A fitted model's guesses for possibly hypothetical materials (not calculations):

We ran ML-r2SCAN+rVV10 with HSE06 band edges on the CoSi2(110)–single-layer SnS interface (remark: this method failed a lab check) and found that its electron barrier is 1.10 eV.

We ran ML-r2SCAN+rVV10 on In1 La1 Se1 [No. 129] and found that its formation energy is -1.47 eV/atom.

We ran ML-r2SCAN+rVV10 with HSE06 band edges on P4/nmm LiOH(001) on I-4 Cu2ZnSnS4(001), fit 2 and found that its valence offset (film less substrate) is -3.18 eV.

When GeO2-HfO2 glass (44 mol% HfO2, balance GeO2) is calculated with ML-DFT-r2SCAN (remark: a learned potential made the glass), the static dielectric constant is 11.3.

We ran ML-DFT-r2SCAN on LaSr/amorphous HfO2, interfacial oxygen 7 nm⁻² (remark: a learned potential made the glass) and found that its unrelaxed work of separation is 3.16 J/m².

When Sb73As27 glass is calculated with an ML model of a learned potential, the density is 5.72 g/cm³.

We ran ML-DFT-r2SCAN on crystalline Os3Al/amorphous ZrO2 (remark: a learned potential made the glass; this method failed a lab check) and found that its effective work function is 4.35 eV.

When Ti2AlC/Ge(001) is calculated with ML-r2SCAN with HSE06 band edges (remark: this method failed a lab check), the electron barrier is 0.43 eV.

We ran ML-r2SCAN+rVV10 on amorphous Nb62Sn38 oxide (remark: a learned potential made the glass) and found that its density is 5.07 g/cm³.

We ran ML-r2SCAN+rVV10 on Zn(0001)/β-YF3-structured YF3(001) (remark: this method failed a lab check) and found that its work of separation is 0.44 J/m².

When the (0001) surface of Ca3Mn(SO4)2(OH)6·3H2O [P63/mmc] is calculated with an ML model of the study of adsorption in HSE06 (starting from r2SCAN's structures), the adsorption energy of OH by HSE06 is 2.01 eV.

When Mg0.51Si0.49O1.24N0.17 glass is calculated with ML-DFT-HSE06 (remark: a learned potential made the glass), the estimated gap with tail states is 4.54 eV.

When Si0.7Zr0.3O1.48N0.35 glass is calculated with ML-r2SCAN+rVV10 (remark: a learned potential made the glass), the density is 3.32 g/cm³.

When Si43Te38Ge19 glass is calculated with ML-r2SCAN with HSE06's shift (remark: a learned potential made the glass; this method failed a lab check), the estimated Tauc gap is 0.78 eV.

When the (10-11) surface of Na2MoF6 [P-31m] (from the bulk band edges) is calculated with ML-DFT-HSE06, the ionization energy is 7.27 eV.

We ran ML-r2SCAN+rVV10 with HSE06 band edges on P42/mnm TaO2(100) on F-43m LiZnN(110) (remark: this method failed a lab check) and found that its electron barrier is 0.23 eV.